Estimated by a model fitted to DFT

monoclinic HfO$_2$, nearest-neighbor $\mathrm{Be_{Hf}}$–$\mathrm{Zr_{Hf}}$ pair by ML-predicted HSE06 hybrid DFT => binding energy (positive if they attract) (between neutral defects) 0.14 eV